an ML model of a dielectric-dependent hybrid + spin-orbit coupling gives the LaInO3/LaScxLu1−xO3 (x = 0.25) heterojunction on KTaO3(001) (remark: this method failed a lab check) a hole barrier from LaInO3 into LaSc0.25Lu0.75O3 of -0.25 eV.

an ML model of a dielectric-dependent hybrid + spin-orbit coupling predicts that the β-AlxIn1−xGaO3 (x = 0.5)/β-(AlxGa1−x)2O3 (x = 0.625) heterojunction on β-In0.25Ga1.75O3(−201) (remark: this method failed a lab check) has a hole barrier from β-Al0.5In0.5GaO3 into β-Al1.25Ga0.75O3 of 0.55 eV.